Estimates, from a fitted model

Columns: ML-estimated coefficient of linear thermal expansion [10⁻⁶/K]; ML-estimated melting point [K]; ML-estimated bulk modulus [GPa]; ML-estimated characteristic Debye temperature [K]; ML-estimated shear modulus [GPa]
ErTl₂ is 19.7 1231 59 160 22.9
KSb₃(TeO₆)₂ is 13.3 1227 54 310 32.1
KH₁₂B₃C₂ is 34.6 511 13.0 340 7.0
BaTb2O4 is 10.7 2351 119 370 61
FeBiTeO₆ is 6.0 1349 142 390 61
Eu₂Ge₂O₇ is 5.8 1757 123 390 51
MgCu₆SiC₄ is 12.2 1286 121 370 55
BaGa2SnS6 is 10.7 1281 38.1 250 19.9
Hf₄Os₂N is 6.7 2493 234 270 97
MnSnO₂ is 9.5 1386 61 320 31.2
triclinic FeLa₂O₄ [P1̄, No. 2] is 11.3 1971 124 380 54
SrNb2S4 is 9.8 1841 82 350 47.9
Sn₃P₄ is 11.2 885 47.1 290 31.4
LaCr₀.₇₃Mg₀.₂₇O₃ is 9.1 2426 169 500 91
CrClF₄ is 28.3 347 12.8 210 7.7
monoclinic NaYb(WS₄)₂ [C2/c, No. 15] is 13.3 1225 42.5 210 17.2